To the reader: each result here is what a machine-learned model estimates the named functional would give, not a calculation or measurement. Some random noise has been added.

Within the surrogate r²SCAN approximation, the segregation energy per dopant atom for one sodium atom in an interstitial position at the interface between Hf5Ge3 (Mn5Si3 type) and Si(001) (remark: an idealized interface) takes the value -0.9 eV.
If surrogate r²SCAN is used for an extra silver atom between lattice sites at the VSi2/Ge(110) interface (remark: an idealized interface), the resulting energy of segregation (dopant at the optimal interface site minus dopant in the semiconductor) is -2.4 eV.
We consider a vacancy of Hf next to Cr on Hf's site in HfO2 (Pca21), for which the surrogate HSE06 binding energy of the complex (energy released on pairing) for neutral pair from neutral constituents is about 2.5 eV.
The surrogate HSE06 prediction for the pair binding energy (energy of the isolated neutral defects minus that of the neutral pair) of single-layer MoS2 containing an adsorbed zinc atom and arsenic occupying one Mo site as nearest neighbours is 3.0 eV.
[surrogate HSE06] The interstitial trapping energy (energy before capture minus energy after, neutral charge states throughout) for a single boron interstitial bound to a vacancy with two B on neighbouring lattice sites in diamond cubic elemental silicon is 5.98 eV.
For the work of separation of the Ag(001)/MgF2(110) (rutile structure) boundary decorated with oxygen at 3.0 atoms per nm² (remark: this method failed a lab check: a work of adhesion's change between two substrates), surrogate r²SCAN+rVV10 yields 0.9 J/m^2.
